Within ML-DFT (r2SCAN), the point defect v_O^{0} in BaMg5O6 [C2/m] (oxygen chemical potential at its upper limit) is found to have a unrelaxed formation energy of 6.7 eV.
Mg2BrN2Cl [C2/c] was studied in ML-r2SCAN+rVV10, where its electron density of states mass equals 1.11 m_e.